Rough figures, taken from calculations and perturbed at random.

Approximate HSE06 predicts the energy to transfer the dopant from the Si0.5Ge0.5 interior to the interface for an interfacial Sb_Ge or Sb_Si defect in the Si0.5Ge0.5/Si(111) heterostructure (sheet concentration of 1.95×10¹⁴ atoms/cm²) (remark: the alloy is an ordered stand-in) to be about -0.04 eV.
System: interstitial copper at the interface of GaAs grown on (110)-oriented germanium (sheet concentration of 1.46×10¹⁴ atoms/cm²) (remark: another sort of site lies lower); functional: approximate r2SCAN; dopant segregation energy (interface minus Ge bulk): about 0.0 eV.
In the case of the Ge-on-Al or Ge-on-Ga substitutional defect at the interface of AlAs on (001) GaAs (sheet concentration of 0.78×10¹⁴ atoms/cm²), the energy to transfer the dopant from the AlAs interior to the interface from approximate r2SCAN is about -0.04 eV.
Within approximate r2SCAN, the energy to transfer the dopant from the Al0.5Ga0.5As interior to the interface for the Al0.5Ga0.5As/GaAs(001) heterojunction with an interfacial H interstitial (sheet concentration of 1.56×10¹⁴ atoms/cm²) comes to 0.03 eV.
The approximate r2SCAN data give the dopant segregation energy (interface minus Si bulk) for Mg in place of Ge or Si at the interface of Ge on Si(110) (1.59×10¹⁴ per cm²) as about -1.04 eV.
Approximate r2SCAN predicts the dopant segregation energy (interface minus Ge bulk) for interstitial Cl at the Ge/Si(110) interface (sheet concentration of 1.59×10¹⁴ atoms/cm²) (remark: another sort of site lies lower) to be about -0.1 eV.
Entry for tin incorporated on aluminum, gallium or indium sites at the interface between In0.5Al0.5As and the In0.5Ga0.5As(001) substrate (sheet concentration of 1.44×10¹⁴ atoms/cm²): approximate HSE06 energy to transfer the dopant from the In0.5Al0.5As interior to the interface = -0.2 eV.
For the Si-on-Al or Si-on-Ga substitutional defect at the interface of Al0.25Ga0.75N on (0001) GaN (sheet concentration of 2.85×10¹⁴ atoms/cm²), we find the approximate r2SCAN energy to transfer the dopant from the GaN interior to the interface to be about 0.0 eV.
Approximate r2SCAN puts the energy to transfer the dopant from the Si0.75Ge0.25 interior to the interface for an interfacial Sn_Ge or Sn_Si defect in the Si0.75Ge0.25/Si(110) heterostructure (sheet concentration of 0.6×10¹⁴ atoms/cm²) (remark: the alloy is an ordered stand-in) at 0.07 eV.
Within approximate r2SCAN, the dopant segregation energy (interface minus Ge bulk) for Bi_Ge or Bi_Si at the Si0.5Ge0.5/Ge(001) heterointerface (sheet concentration of 1.55×10¹⁴ atoms/cm²) (remark: the alloy is an ordered stand-in) comes to -0.09 eV.
Going by approximate r2SCAN, the dopant segregation energy (interface minus Si bulk) for F as an interstitial at the interface of Ge on Si(110) (0.8×10¹⁴ per cm²) should be 0.04 eV.
Approximate r2SCAN puts the energy to transfer the dopant from the Si0.75Ge0.25 interior to the interface for an interfacial Sn_Ge or Sn_Si defect in the Si0.75Ge0.25/Si(110) heterostructure (sheet concentration of 1.19×10¹⁴ atoms/cm²) (remark: the alloy is an ordered stand-in) at 0.01 eV.
Our approximate r2SCAN estimate of the energy to transfer the dopant from the AlN interior to the interface for O_N at the AlN/GaN(0001) interface (sheet concentration of 0.71×10¹⁴ atoms/cm²) is 0.0 eV.
The entry for the Si-on-Al or Si-on-Ga substitutional defect at the interface of Al0.25Ga0.75As on (001) GaAs (sheet concentration of 0.78×10¹⁴ atoms/cm²) records the approximate r2SCAN energy to transfer the dopant from the GaAs interior to the interface as about -0.01 eV.
The energy to transfer the dopant from the GaAs interior to the interface that approximate r2SCAN assigns to N in place of As at the interface of In0.25Ga0.75As on GaAs(001) (0.78×10¹⁴ per cm²) is -0.26 eV.
The value we adopt for the approximate r2SCAN dopant segregation energy (interface minus Si bulk) of interstitial lithium at the interface of Si0.5Ge0.5 grown on (001)-oriented silicon (sheet concentration of 0.84×10¹⁴ atoms/cm²) (remark: the alloy is an ordered stand-in) is 0.05 eV.
Next is interstitial hydrogen at the interface of Si0.75Ge0.25 grown on (001)-oriented silicon (sheet concentration of 0.84×10¹⁴ atoms/cm²) (remark: the alloy is an ordered stand-in), where approximate r2SCAN puts the dopant segregation energy (interface minus Si bulk) at about 0.0 eV.
